Estimated by a model fitted to DFT

The Mg_Hf-S_O pair in polar orthorhombic HfO2 (space group Pca21) was studied in ML-predicted HSE06, where its binding energy (positive if they attract) (Fermi level at mid-gap) equals 0.57 eV.